Estimates from a network trained on simulations for possibly hypothetical materials

Fm-3m PbF2(111) on R3m MoS2(0001) by ML-r²SCAN+rVV10 with HSE06 band edges -> valence offset (film less substrate) -1.72 eV